Estimates for ideal, clean interfaces

According to estimated r2SCAN+rVV10, a tetragonal TmOI (001)/cubic Cs2PbCl6 (100) stack has a work of separation per unit area of 0.1 J/m².
At the estimated r2SCAN+rVV10 level, a HfO2 (010) (Pbca)/fluorite CaF2 (110) stack shows a work of separation per unit area of 1.4 J/m².
At the estimated r2SCAN+rVV10 level, an orthorhombic W2C (111)/tetragonal MgH2 (110) stack (remark: this method failed a lab check: work of separation) shows a work of separation per unit area of 2.5 J/m².
At the estimated r2SCAN+rVV10 level, a Pb (001)/PbF2 (110) stack (remark: this method failed a lab check: a work of adhesion's change between two substrates) shows an interface separation energy of 0.3 J/m².
At the estimated r2SCAN+rVV10 level, P6/mmm La10Si8O3(10-10) on P-31m PbSb2O6(11-20) (remark: this method failed a lab check: work of separation) shows a work of separation per unit area of 2.7 J/m².
At the estimated r2SCAN+rVV10 level, a monoclinic Ni5Ge3 (100)/orthorhombic Nb3B4 (001) stack shows a work of separation per unit area of 4.8 J/m².
At the estimated r2SCAN+rVV10 level, a monoclinic CuNbO3 (110)/orthorhombic AlInN2 (010) [wurtzite (10-10)] stack shows a work of separation per unit area of 1.5 J/m².
At the estimated r2SCAN+rVV10 level, a tetragonal Nb4N5 (100)/1T'-MoTe2 (001) stack shows a work of separation per unit area of 0.9 J/m².